These calculated values have been blurred a little, so none is exact.

For reference, the approximate HSE06 binding energy (positive if they attract) (Fermi level at the conduction band's bottom) for a Se dopant on an As site adjacent to a Si dopant on a Ga site in GaAs is 0.27 eV.
Approximate r2SCAN+rVV10 with HSE06 band edges | the PbBi₂Te₄/MoTe₂ vdW heterojunction (remark: unreliable, as it has next to no gap; this method failed a lab check: barrier for holes) | hole barrier from the lower sheet into the upper | 0.8 eV
Approximate HSE06 | a Sc dopant on a Si site adjacent to a Si-on-C antisite in 4H-SiC | binding energy (positive if they attract) (Fermi level at the conduction band's bottom) | about -0.17 eV
For reference, the approximate r2SCAN segregation energy (from the interior of Si0.5Ge0.5) for C substituting for Ge or Si at the interface between Si₀.₅Ge₀.₅ and the Ge(001) substrate (0.78×10¹⁴/cm²) (remark: the alloy is an ordered stand-in) is about 0.0 eV.
In the case of diffusion of C-site Sb via C vacancies in diamond-cubic C (#227, singly negative) (remark: r2SCAN's barrier changed by -0.91 eV from the smaller supercell to the larger, so it may not be converged in the cell's size), the top of the highest hop in which the guest moves from approximate HSE06 is 10.19 eV.
System: diffusion of Ti-site Nb via Ti vacancies in TiN; functional: approximate r2SCAN; migration barrier (in all three dimensions): 5.13 eV.
For interfacial As-site N in the Al₀.₂₅Ga₀.₇₅As/GaAs(001) heterostructure (1.56×10¹⁴/cm²), the segregation energy (from the interior of Al0.25Ga0.75As) at the approximate HSE06 level of theory is about -0.04 eV.
Applied to a cubic PbS(100)/orthorhombic SiS₂(010) stack, approximate r2SCAN+rVV10 with HSE06 band edges gives the valence offset (film less substrate) as about 2.79 eV.
The approximate HSE06 result for the binding energy (positive if they attract) (between neutral defects) of a S dopant on a N site adjacent to a Ti dopant on an Al site in AlN is 2.02 eV.
For reference, the approximate r2SCAN+rVV10 with HSE06 band edges conduction offset (film less substrate) for a monoclinic Al₂O₃(100)/orthorhombic KAuO₂(010) stack is about 0.3 eV.
Applied to P63mc Ru7B3(0001) on R-3m NaTmS2(0001) (remark: this method failed a lab check: work of separation), approximate r2SCAN+rVV10 gives the work of separation as 1.5 J/m².
Based on approximate r2SCAN, the lowest energy found relative to the nearest pair (charge -3, 4.31 Å apart) for a F dopant on an O site adjacent to a missing Zr atom in monoclinic ZrO₂ (remark: F_O–v_Zr can rearrange into a lower defect) is estimated at 0.9 eV.
The approximate r2SCAN functional places the migration barrier (along [1 1 0]) for Sᵢ migration in rutile GeO₂ (#136, doubly positive) at about 2.1 eV.
For the binding energy (positive if they attract) (C_Si(0) + F_i(-1) → C_Si–F_i(-1)) for a C-on-Si antisite adjacent to F at an interstitial site in 4H-SiC (remark: C_Si–F_i can rearrange into a lower defect), the approximate HSE06 value is -0.57 eV.
